At the ML-r²SCAN level, intermetallic NiPd3 (space group Pnnm) shows an average acoustic velocity of 2.60 km/s.
According to ML-r²SCAN, Ti3Y2N5 (titanium yttrium nitride) (space group R-3m) has an average acoustic velocity of 5.90 km/s.
According to ML-r²SCAN, Ag3Hg2Pb5O16 (silver mercury lead oxide) (space group P-42m) has an average acoustic velocity of 2.21 km/s.
At the ML-r²SCAN level, intermetallic Ta4W3Mo4 (space group C2/m) shows an average acoustic velocity of 2.97 km/s.
At the ML-r²SCAN level, YLaPS (space group R3m) shows an average acoustic velocity of 3.64 km/s.
At the ML-r²SCAN level, Nb2Ni2Se (space group R-3m) shows an average acoustic velocity of 2.81 km/s.
According to ML-r²SCAN, ordered Hf0.5Zr1.5SiAs (space group P3m1) has an average acoustic velocity of 3.70 km/s.
At the ML-r²SCAN level, NbYSrBaO6 (space group P42/n) shows an average acoustic velocity of 4.03 km/s.
According to ML-r²SCAN, intermetallic Ca3AuGa (space group Cmcm) has an average acoustic velocity of 2.25 km/s.
At the ML-r²SCAN level, Cu2HfInS4 (space group I-42m) shows an average acoustic velocity of 1.69 km/s.
At the ML-r2SCAN+rVV10 level, Eu2GeAsN (space group P21/m) shows an average acoustic velocity of 2.43 km/s.
According to ML-r2SCAN+U, Zn6CoO8 (space group Fm-3m) has an average acoustic velocity of 3.74 km/s.